Surrogate-model predictions

Formula; Theory; Remark; Work of separation [J/m²]
Nb3Si (100)/hafnium oxide (010) [Pbca]; ML-r2SCAN+rVV10; this method failed a lab check: work of separation; 2.8
ScAlN2 (010) [wurtzite (10-10)]/barium zirconate (110); ML-r2SCAN+rVV10; -; 1.57
Zr5Te4 (110)/potassium lutetium sulfide (10-11); ML-r2SCAN+rVV10; this method failed a lab check: work of separation; 0.59
technetium (10-11)/Ba2ZnSb2 (010); ML-r2SCAN+rVV10; this method failed a lab check: work of separation; 1.71
lanthanum monotelluride (100)/nickel carbide (10-14); ML-r2SCAN+rVV10; -; 2.47
F-43m BN(100) on Fm-3m Na2Te(111); ML-r2SCAN+rVV10; -; 0.64
Pm-3m KMgF3(100) on Pm-3m KZnF3(110); ML-r2SCAN+rVV10; -; 0.62
Co2FeSi (111)/triiron aluminide (111); ML-r2SCAN+rVV10; -; 5.99
Fd-3m Si(100) on R-3c LaAlO3(01-12); ML-r2SCAN+rVV10; -; 2.5
AuSn (10-10)/lanthanum copper oxyselenide (100); ML-r2SCAN+rVV10; this method failed a lab check: work of separation; 0.8
interface between yttrium (0001) and BaO-ended barium stannate (001); ML-r2SCAN+rVV10; this method failed a lab check: a work of adhesion's change between two substrates; 1.32
yttrium dodecaboride (110)/copper (110); ML-r2SCAN+rVV10; -; 3.27
titanium aluminide (001)/potassium tetrachloroplatinate (001); ML-r2SCAN+rVV10; this method failed a lab check: work of separation; 0.21
indium tantalate (110)/rubidium tetrachlorozincate (010); ML-r2SCAN+rVV10; -; 0.48
pentaniobium trisilicide (100)/tantalum carbide (100); ML-r2SCAN+rVV10; -; 3
I4/m Ti5Te4(100) on Pm-3m ZrRu(100); ML-r2SCAN+rVV10; -; 2.61